Machine-learning estimates, not calculations

rhombohedral aluminum fluoride (0001) with an orthorhombic Sr$_2$PdO$_3$ (001) overlayer was studied in estimated r²SCAN+rVV10, where its separation work equals 0.47 J/m2.

iron (110) deposited on titanium disilicide (111) (C49 type) was studied in estimated r²SCAN+rVV10 (remark: this method has passed no lab check, and failed one on pairs that react), where its ideal work of separation (W$_{sep}$) equals 4 J/m2.

Fm-3m Pt(111) on P-3m1 ZrS2(0001) was studied in estimated r²SCAN+rVV10 (remark: this method failed a lab check: work of separation), where its separation work equals 1.07 J/m2.

Fm-3m Rb2PbCl6(110) on P2/c MgWO4(110) was studied in estimated r²SCAN+rVV10, where its separation work equals 0.36 J/m2.

cubic gallium arsenide (111)A with a rhombohedral PtTe (0001) overlayer was studied in estimated r²SCAN+rVV10 (remark: this method failed a lab check: work of separation), where its separation work equals 0.72 J/m2.

trigonal magnesium iodide (0001) with an antiperovskite Ti$_3$AlN (110) overlayer was studied in estimated r²SCAN+rVV10 (remark: this method failed a lab check: work of separation), where its separation work equals 0.53 J/m2.

orthorhombic Ag$_2$BaSnS$_4$ (100) with a C40 niobium digermanide (10$\bar{1}$1) overlayer was studied in estimated r²SCAN+rVV10 (remark: this method failed a lab check: work of separation), where its separation work equals 1.37 J/m2.

Within estimated r²SCAN+rVV10, tetragonal KInTe$_2$ (110) with an orthorhombic barium metasilicate (001) overlayer is found to have a separation work of 0.29 J/m2.

Within estimated r²SCAN+rVV10, hexagonal dihafnium sulfide (0001) with a cubic trimolybdenum silicide (111) overlayer is found to have a separation work of 4.78 J/m2.

tetragonal K$_2$MgH$_4$ (001) with a CsCl-type thorium monotelluride (111) overlayer was studied in estimated r²SCAN+rVV10 (remark: this method failed a lab check: work of separation), where its separation work equals 0.48 J/m2.

Within estimated r²SCAN+rVV10, perovskite gadolinium orthogallate (100) with a B2 YAg (100) overlayer (remark: this method failed a lab check: work of separation) is found to have a separation work of 2.51 J/m2.

Within estimated r²SCAN+rVV10, rhombohedral NaRhO$_2$ (10$\bar{1}$4) with a tetragonal zinc gallium telluride (001) overlayer is found to have a separation work of 1.17 J/m2.

cubic iron monosilicide (100) with a tetragonal tungsten monoboride (001) overlayer was studied in estimated r²SCAN+rVV10 (remark: this method failed a lab check: work of separation), where its separation work equals 4.54 J/m2.

Zn(0001) on ZrO2(100) (polar orthorhombic hafnia structure) was studied in estimated r²SCAN+rVV10 (remark: this method failed a lab check: a work of adhesion's change between two substrates), where its ideal work of separation (W$_{sep}$) equals 0.57 J/m2.

CsCl-type YbIn (111) with a L12 HfIr$_3$ (100) overlayer was studied in estimated r²SCAN+rVV10, where its separation work equals 3.54 J/m2.

Within estimated r²SCAN+rVV10, hexagonal Hf$_5$Si$_3$ (10$\bar{1}$0) with a hexagonal zirconium diboride (10$\bar{1}$1) overlayer is found to have a separation work of 4.15 J/m2.

cubic calcium sulfide (100) with a trirutile zinc antimonate (100) overlayer was studied in estimated r²SCAN+rVV10, where its separation work equals 0.69 J/m2.

hexagonal carbon (0001) with a fcc nickel (110) overlayer was studied in estimated r²SCAN+rVV10, where its separation work equals 0.86 J/m2.

cerium (001) deposited on ruthenium diboride-structured ruthenium diboride (210) was studied in estimated r²SCAN+rVV10 (remark: this method has passed no lab check, and failed one on pairs that react), where its ideal work of separation (W$_{sep}$) equals 3.79 J/m2.

fcc aluminum (100) with a cubic V$_3$Sn (100) overlayer was studied in estimated r²SCAN+rVV10, where its separation work equals 2.84 J/m2.

Within estimated r²SCAN+rVV10, AgMg (110) deposited on Zr-ended 211 MAX-structured zirconium tin carbide (0001) (remark: this method has passed no lab check, and failed one on pairs that react) is found to have an ideal work of separation (W$_{sep}$) of 2.72 J/m2.

Within estimated r²SCAN+rVV10, I-42d CdSnAs2(100) on Pnnm RuAs2(101) is found to have a separation work of 1.4 J/m2.

tetragonal dimolybdenum boride (101) with an orthorhombic IrGe (101) overlayer was studied in estimated r²SCAN+rVV10, where its separation work equals 4.16 J/m2.

Within estimated r²SCAN+rVV10, cubic gallium antimonide (111)B with a cubic indium phosphide (111)B overlayer is found to have a separation work of 1.52 J/m2.

Within estimated r²SCAN+rVV10, orthorhombic Ca$_3$SiO (100) with a CsCl-type NdCd (110) overlayer (remark: this method failed a lab check: work of separation) is found to have a separation work of 1.3 J/m2.

Within estimated r²SCAN+rVV10, monoclinic Ir$_4$Si$_5$ (100) with a D022 NbGa$_3$ (101) overlayer is found to have a separation work of 3.02 J/m2.

Within estimated r²SCAN+rVV10, cubic YPd$_3$ (111) with a hexagonal Ti$_2$GaC (0001) overlayer is found to have a separation work of 3.76 J/m2.

hexagonal hafnium (10$\bar{1}$1) with a monoclinic niobium diantimonide (10$\bar{1}$) overlayer was studied in estimated r²SCAN+rVV10, where its separation work equals 2.58 J/m2.

orthorhombic nickel monosilicide (001) with a hexagonal tungsten carbide (11$\bar{2}$0) overlayer was studied in estimated r²SCAN+rVV10, where its separation work equals 4.59 J/m2.

sulvanite-type copper vanadium selenide (110) with an orthorhombic zirconium monosilicide (010) overlayer was studied in estimated r²SCAN+rVV10 (remark: this method failed a lab check: work of separation), where its separation work equals 0.99 J/m2.

orthorhombic InSbS$_3$ (001) with a fcc palladium (111) overlayer was studied in estimated r²SCAN+rVV10 (remark: this method failed a lab check: work of separation), where its separation work equals 1.69 J/m2.

hexagonal silver cobalt oxide (0001) with a fcc copper (100) overlayer was studied in estimated r²SCAN+rVV10 (remark: this method failed a lab check: work of separation), where its separation work equals 2.54 J/m2.